Estimated by a model fitted to DFT

FePt(001) (P4/mmm)/Nb3Te4(10-10) (P6_3/m) stack; estimated r²SCAN+rVV10; work of interfacial separation 2.12 J m⁻²
NaBr(100) (Fm-3m)/Ge(111) (Fd-3m) stack; estimated r²SCAN+rVV10; work of interfacial separation 0.34 J m⁻²
Sr3SiO(010) (Pnma)/AlF3(01-12) (R-3c) stack; estimated r²SCAN+rVV10; work of interfacial separation 1.44 J m⁻²
Au(001) coating on NiSi(111) (MnP structure); estimated r²SCAN+rVV10 (remark: this method has passed no lab check, and failed one on pairs that react); work of separation (WoS) 2.55 J m⁻²
Ti(0001) coating on LaInO3(100) (orthorhombic perovskite structure); estimated r²SCAN+rVV10 (remark: this method failed a lab check: a work of adhesion's change between two substrates); work of separation (WoS) 3.96 J m⁻²
Lu(10-10) (P6_3/mmc)/HfO2(011) (Pbca) stack; estimated r²SCAN+rVV10 (remark: this method failed a lab check: work of separation); work of interfacial separation 2.73 J m⁻²
Fm-3m VN(100) on Fm-3m NbC(100); estimated r²SCAN+rVV10; work of interfacial separation 1.52 J m⁻²
Pm-3m YPt3(110) on I-4 Zr3Te(110); estimated r²SCAN+rVV10; work of interfacial separation 5.86 J m⁻²